Calculated results with some random noise added

## cubic calcium fluoride, Y_Ca–Y_Ca
approximate HSE06 results
remark: the host may rearrange around Y_Ca–Y_Ca(-1); the host may rearrange around Y_Ca–Y_Ca(-2)
double acceptor level (-1/-2) above Ev: 9.75 eV

## BAs in F-43m, Ge migration by the vacancy mechanism, zinc-blende, on B's site, paired with a vacancy of B, charge -2
approximate r2SCAN results
migration barrier for 3D diffusion: 3.79 eV

## tetragonal tin monoxide in P4/nmm, S diffusing interstitially, net charge 0
approximate r2SCAN results
migration barrier in the (0 0 1) plane: 1.45 eV

## diamond cubic Si in Fd-3m, Al on Si's site next to S on Si's site
approximate HSE06 results
donor level (+1/0) above Ev: 0.77 eV

## ordered Hf0.5Zr0.5O2 in Pc, Ti_Hf–Y_Hf, compositionally ordered alloy
approximate HSE06 results
binding energy for (Ti_Hf-Y_Hf)^{-2} formed from Ti_Hf^{-1} + Y_Hf^{-1} (> 0 is attractive): -0.44 eV

## carbon (C) in Fd-3m, As_C–Be_C
approximate HSE06 results
acceptor ionization energy (0/-1): 2.03 eV

## α-alumina in R-3c, C_O–Zr_Al
approximate HSE06 results
acceptor ionization energy (0/-1): 4.51 eV

## α-quartz germanium dioxide in P3121, Ti diffusing interstitially, doubly positive
approximate r2SCAN results
remark: At the highest saddle the closed shell isn't the lowest electronic state
migration barrier for 3D diffusion: 2.59 eV

## cubic Sc2O3 in Ia-3, Zr on Sc's site next to Zr on Sc's site
approximate HSE06 results
binding energy for (Zr_Sc-Zr_Sc)^{+2} formed from Zr_Sc^{+1} + Zr_Sc^{+1} (> 0 is attractive): -0.18 eV

## 4H-silicon carbide in P63mc, As_Si–Vac_Si
approximate HSE06 results
remark: As_Si–v_Si(0) can rearrange into a lower defect; As_Si–v_Si can rearrange into a lower defect
acceptor ionization energy (0/-1): 1.5 eV

## wurtzite BeO in P63mc, Li on Be's site next to Li on Be's site
approximate HSE06 results
binding energy for (Li_Be-Li_Be)^{0} formed from Li_Be^{0} + Li_Be^{0} (> 0 is attractive): 0.58 eV

## tetragonal strontium titanate in I4/mcm, H diffusing interstitially, singly positive
approximate r2SCAN results
migration barrier for 3D diffusion: 0.48 eV

## baddeleyite-type hafnium oxide, W_Hf–H_i
approximate HSE06 results
triple donor level (+3/+2) above Ev: 2.99 eV

## aluminum arsenide (AlAs), Si_Al–Vac_As
approximate HSE06 results
remark: Si_Al–v_As can rearrange into a lower defect
binding energy for neutral pair from neutral constituents (> 0 is attractive): 1.56 eV

## wurtzite GaN in P63mc, Al on Ga's site next to Al on Ga's site
approximate HSE06 results
binding energy for (Al_Ga-Al_Ga)^{0} formed from Al_Ga^{0} + Al_Ga^{0} (> 0 is attractive): -0.35 eV

## zinc-blende Si0.5Ge0.5, As_Si–Sb_Si, compositionally ordered alloy
approximate HSE06 results
binding energy for (As_Si-Sb_Si)^{+1} formed from As_Si^{+1} + Sb_Si^{+1} + e⁻ (> 0 is attractive): -0.25 eV

## sinoite (disilicon dinitride oxide), Al_Si–Al_Si
approximate HSE06 results
binding energy for (Al_Si-Al_Si)^{0} formed from Al_Si^{0} + Al_Si^{0} (> 0 is attractive): 0.39 eV

## β-gallium oxide in C2/m, point defect N_O
approximate HSE06 results
donor level (+1/0) above Ev: 1.51 eV

## cassiterite (tin dioxide), N_O–Sb_Sn
approximate HSE06 results
binding energy for (N_O-Sb_Sn)^{+1} formed from N_O^{0} + Sb_Sn^{+1} (> 0 is attractive): 0.26 eV

## IGZO (InGaZnO4) in P2/m, Si_Ga–Vac_O, compositionally ordered alloy
approximate HSE06 results
transition level (+3/+1) below Ec: 0.94 eV

## β-silicon nitride in P63/m, La diffusing interstitially, triply positive
approximate r2SCAN results
migration barrier Em in the [0 0 1] direction: 0.47 eV

## zinc oxide (ZnO), F_O–Mg_Zn
approximate HSE06 results
binding energy for neutral pair from neutral constituents (> 0 is attractive): 0.65 eV

## zirconium silicate (ZrSiO4) in I41/amd, point defect Vac_Zr
approximate HSE06 results
remark: the host may rearrange around v_Zr(+1); a lower state of v_Zr(+1) may be missing; the host may rearrange around v_Zr(0)
donor ionization energy (+1/0): 5.04 eV

## cuprite cuprous oxide, Na_Cu–H_i
approximate HSE06 results
binding energy for neutral pair from neutral constituents (> 0 is attractive): -0.21 eV